README: all listed values are machine-learned estimates of what the stated method would give and should not be cited as calculations or measurements. Some random noise has been added.

Based on ML-predicted HSE, the full dissociation energy (cost of separating the cluster into a vacancy and individual dopants, all neutral) for the S2MgV complex in Ge (germanium) is estimated at 5.91 eV.
Note that the ML-predicted r²SCAN relaxed interfacial work of separation for Pb(111)/Zr-terminated Zr2SnC(0001) with 7.3e14 C atoms per square centimetre between film and substrate (remark: not checked against measurements) is 1.1 J/m2.
With the ML-predicted HSE functional, the Eb (neutral defects, > 0 is attractive) for substitutional vanadium on the germanium site adjacent to a copper interstitial defect in zinc-blende GeSi (an ordered alloy) works out to about 2.1 eV.
Checked the ML-predicted HSE binding energy (positive if they attract) (between neutral defects) for a Mg_Ge-Nb_i pair in α-Ge and got 1.5 eV.
We report the ML-predicted r²SCAN relaxed film-substrate work of separation for the Sb(0001)-on-TiSi(210) interface carrying Cl at 0.44 monolayer coverage (remark: not checked against measurements) as 0.19 J/m2.
The table lists the ML-predicted HSE interstitial detachment energy (cost of moving the added interstitial far from the cluster, all species neutral) for the dopant-decorated vacancy Mg3V in diamond cubic Si (Fd-3m) with an interstitial Pt atom attached as about 2.8 eV.
Turning to an added vanadium atom on top of the layer and a single Br atom replacing Se side by side in 1L WSe2 (remark: all defects neutral), the ML-predicted HSE defect-defect binding energy amounts to about 2.6 eV.
In this work, the E_bind (positive = bound) for neutral pair from neutral constituents for the Mn-Mo pair (Mn_Ge–Mo_i) in α-Ge at the ML-predicted HSE level is about 2.6 eV.
Evaluating the energy of segregation (dopant at the optimal interface site minus dopant in the semiconductor) for an extra Cl atom between lattice sites placed at the BaGe-on-Si(111) interface (remark: an idealized interface) with ML-predicted r²SCAN gives -6.4 eV.
Within ML-predicted HSE, the binding energy (isolated defects minus complex) for neutral pair from neutral constituents for C on O's site next to interstitial Sc in rutile SnO2 (P42/mnm) comes to 2.6 eV.
The short answer is that the ML-predicted r2SCAN+rVV10 relaxed adhesion energy (work per area to split the interface, minimized over which surface keeps the impurity) for an interface holding Cr impurities at 1.2e15 cm⁻² between Sr(001) and LaScO3(100) (remark: this method failed a lab check: a work of adhesion's change between two substrates) is about 1.57 J/m2.
Turning to a Ta_i-Ni_Ti pair in rutile (TiO2), the ML-predicted HSE association energy (energy released on pairing) for neutral pair from neutral constituents amounts to 4.96 eV.
Method: ML-predicted HSE; property: defect-defect binding energy; structure: the nearest-neighbour configuration of the Li adatom and an added Ag atom on top of the layer in 1L MoSe2 (remark: all defects neutral); value: about 0.90 eV.
